Estimates, from a fitted model

For each compound: ML-estimated indentation hardness [gigapascals]; ML-estimated enthalpy of formation from the elements [eV/atom]
Ti0.2Al0.8N (P63mc), 18.7, -1.64
La3In5O12, 8.9, -2.62
In0.7Eu0.3BO3, 10.0, -2.61
Mn2PdO4 (Immm), 8.6, -1.63
AgGa3P2S2, 4.08, -0.58
SrDy2Te4, 1.85, -1.69
HfNbN2, 19.8, -1.60
BaGa2GeSe4.5S1.5, 4.16, -1.04
TbAl0.93Sn0.9408Ga0.0392, 3.17, -0.65
HfHoMnTiVC5, 20.2, -0.65
Cs2GeTeO6, 3.65, -1.77
PrBO3, 6.9, -3.40
CeOIn3 (I4mm), 2.77, -1.18
Sn0.4Ti0.62S2, 1.75, -1.08
CaSiZn, 4.08, -0.46
SrPtB4, 17.0, -0.51
C4N5, 4.25, 0.51
Sm2P9Ir5, 10.4, -0.94
Ge2HO2Cl3, 1.39, -1.22
Er2.81Ca2.19Ge4 (Pnma), 4.04, -0.86
Yb4Ti4P2IrO21, 9.2, -3.15
CV3, 11.9, -0.41
SrCeSn2Se6, 2.01, -1.26
Mn2.66Rh4.85Ir0.15B2, 6.2, -0.41